- VSb2/ZnO (10-10) metal-semiconductor junction: ML-r2SCAN with HSE06 band edges (remark: this method failed a lab check) electron barrier -0.1 eV
- Ba2YPaP4 (barium yttrium protactinium phosphide) [P2/m]: ML-r2SCAN hole mass 0.5 m_e
- CsGd(SO4)2 [P-3]: ML-HSE06 estimated band gap 7.2 eV
- C6H2O2Br4 [P21/c], (001) surface plane, from the bulk band edges: ML-HSE06 ionization energy 6.6 eV
- SrSc2O4 (strontium scandium oxide) [C2/c]: ML-r2SCAN estimated band gap 4.4 eV
- CsCaH3 (cesium calcium hydride) [P21/m], (210) surface plane: ML-r2SCAN+rVV10 ionization energy 4.3 eV
- GaAs0.5625Sb0.4375/In0.5Ga0.5As heterostructure, strained to GaAs (001): ML-HSE06 + SOC (remark: this method failed a lab check) hole barrier from the first layer into the second 0.4 eV
- Ni2IrPt intermetallic [R-3m]: ML-r2SCAN phonon-limited resistivity at 300 K 9 μΩ cm
- MgZn2Te3 [Cc]: ML-r2SCAN+rVV10 static dielectric constant 9
- Cu3Hg intermetallic [P63/mmc], (10-10) surface plane: ML-r2SCAN surface energy 0.9 J/m2
- amorphous As32Si10Te53Se5: ML-r2SCAN+D3 (remark: a learned potential made the glass) estimated gap without tail states 1.1 eV
- Ba5Si2O9 [P321]: ML-r2SCAN static dielectric constant 15
- AgTaO3 [Pnma], at 300 K: ML-r2SCAN isotopically pure lattice thermal conductivity 3 W/(m K)
- Sr3O2Te [Cc], (010) surface plane, from the bulk band edges: ML-r2SCAN+rVV10 ionization energy 3.7 eV
- La10Sb3Se7 [C2/m]: ML-r2SCAN+rVV10 formation energy -2.0 eV/atom
- Fd-3m PrPt2(111) on Pnnm InS(010), fit 2: ML-r2SCAN+rVV10 with HSE06 band edges (remark: this method failed a lab check; 4f levels left out) electron barrier 0.9 eV